Estimated by a model fitted to DFT

{"formula": "VB(010) (Cmcm) covered by Ba2Nb5O9(001) (P4/mmm)", "xc": "surrogate r2SCAN+rVV10", "work of separation [J m-2]": 4.6}